Surrogate-model predictions

When the Nb(110)/fluorite-structured CeO₂(110) interface is calculated with ML-predicted r²SCAN+rVV10 (remark: this method failed a lab check: a work of adhesion's change between two substrates), the work of separation W_sep is 2.81 J m⁻².
We ran ML-predicted r²SCAN+rVV10 on a η′-Cu₆Sn₅(100)/fcc Ac(111) junction and found that its work of separation W_sep is 2.06 J m⁻².
When a cubic LuRh₂(100)/rhombohedral LaAlO₃(101̄4) junction is calculated with ML-predicted r²SCAN+rVV10 (remark: this method failed a lab check: work of separation), the work of separation W_sep is 1.96 J m⁻².
When C2/m Ni3Sn4(100) on Pnma BaH2(100) is calculated with ML-predicted r²SCAN+rVV10 (remark: this method failed a lab check: work of separation), the work of separation W_sep is 1.76 J m⁻².
We ran ML-predicted r²SCAN+rVV10 on a tetragonal Nb₅Te₄(100)/hexagonal Be(101̄0) junction and found that its work of separation W_sep is 0.71 J m⁻².
When an orthorhombic Ca₂Si(100)/tetragonal LuPO₄(110) junction is calculated with ML-predicted r²SCAN+rVV10, the work of separation W_sep is 0.69 J m⁻².
We ran ML-predicted r²SCAN+rVV10 on a cubic KCl(110)/cubic SrN₂O₆(110) junction and found that its work of separation W_sep is 0.28 J m⁻².
When an orthorhombic HfTe₅(010)/hexagonal NbAu₂(112̄0) junction is calculated with ML-predicted r²SCAN+rVV10, the work of separation W_sep is 1.1 J m⁻².
When the In(101)/CrB-structured TaB(101) interface is calculated with ML-predicted r²SCAN+rVV10 (remark: this method has passed no lab check, and failed one on pairs that react), the work of separation W_sep is 2.39 J m⁻².
We ran ML-predicted r²SCAN+rVV10 on a rhombohedral Zr₃O(0001)/rhombohedral NiS(112̄0) junction and found that its work of separation W_sep is 4.04 J m⁻².
When F-43m AlSb(110) on Fm-3m ZrO2(110) is calculated with ML-predicted r²SCAN+rVV10, the work of separation W_sep is 1.29 J m⁻².
When a CsCl-type HoHg(100)/hexagonal Ru(101̄1) junction is calculated with ML-predicted r²SCAN+rVV10, the work of separation W_sep is 4.02 J m⁻².